Surrogate-model predictions

Crystal  Theory  Work of separation [J/m²]
fcc Cu(111)/cubic Nb3Sn(100)  ML-estimated r²SCAN+rVV10  3.14
bcc Li(110)/CsCl-type NdCd(110)  ML-estimated r²SCAN+rVV10  1.38